# Values estimated by a neural network for materials that may not exist (not first-principles results)

H11O4Sb4Zr (P2_1/c) | ML-r2SCAN+rVV10 shifted to the HSE06 gap | Abbe number V_d 9.6
CaHfTi2O7 (P-1) | ML-r2SCAN + SOC | spin splitting ΔE_VB 0.00 meV
Pm-3m KMgF3 (100)/Pnma SnSe (100) | ML-r2SCAN+rVV10 | closest atomic contact across the interface 2.93 angstrom
Fe2CrSnO6 (Fm-3m) | ML-r2SCAN+U | energy separation to the next valence band of the same spin 0.016 eV
FeNi2Pd (I-4m2) | ML-r2SCAN meta-GGA | E_coh with spin-orbit coupling 4.51 eV atom⁻¹
AuMg5Pd4 (P4/mmm) | ML-r2SCAN meta-GGA | L* 85.8
Ba5Ir2O10 (C222_1) | ML-r2SCAN meta-GGA | maximum energy harvesting figure of merit 0.10 GPa
Fe2GePY (I4mm) | ML-r2SCAN meta-GGA | ρλ product along the best axis 21.5 ×10⁻¹⁶ Ω m²
Ca2Pd (Immm) | ML-r2SCAN meta-GGA | reflectivity for light of wavelength 550 nm 62.1 %
Cr2Ga4Ti (I4/mmm) | ML-r2SCAN meta-GGA | Im ε_inter at ħω = 0.75 eV 32.8
O8RuSe2 (C2/m) | ML-r2SCAN+rVV10 | density of states effective mass for electrons 6.7 m_0
KRbS (F-43m), substitutional Ba impurity at the Rb site, at the chemical potential limit most favorable to the defect | ML-r2SCAN with HSE06 band edges (remark: further charges may be stable) | defect formation energy at the valence band maximum (q = +1) -2.21 eV
BBa3P3 (P6_3/m) | ML-HSE06 hybrid DFT | predicted min. direct gap 1.44 eV
F4MgMn (P-1) | ML-r2SCAN+U+rVV10 | predicted min. direct gap 4.51 eV
PtSb2Br8 (P-1), at 300 K | ML-r2SCAN+rVV10 | lattice thermal conductivity κ_L 0.46 W/m-K
CsO6TeU (Imma) | ML-r2SCAN meta-GGA | energy separation to the next valence band of the same spin 0.828 eV
Ba3Si4Bi (I4/mcm) | ML-r2SCAN meta-GGA | minimum principal-axis bare plasma energy ħω_p,min 1.34 eV
GeIrZn2 (P6_3/mmc) | ML-r2SCAN meta-GGA | λ_dip (reflectance) 583 nm
Al2Au3PdZr2 (P3m1) | ML-r2SCAN meta-GGA | plasmonic figure of merit −ε′/ε″ at 633 nm 0.00
C13H21NaP4 (P1) | ML-r2SCAN+rVV10 shifted to the HSE06 gap | ideal solar cell efficiency for a 0.5 μm thick absorber with direct absorption only 0.7 %
Na4Li5(BO3)3 (C2/c), at 300 K | ML-r2SCAN meta-GGA | median relaxation time of heat-carrying phonons 1.90 ps
Co4Eu3Ge2Os2Sb (I4/mmm) | ML-r2SCAN meta-GGA | worst-axis resistivity scaling figure of merit ρ_0 × λ 49.2 ×10⁻¹⁶ Ω m²
BiC2SSc4 (P-6m2) | ML-r2SCAN meta-GGA | Im ε_inter at ħω = 0.5 eV 20.6
GaO9V3 (Pmc2_1) | ML-r2SCAN, of the electrons alone, at long wavelengths | Δn 0.191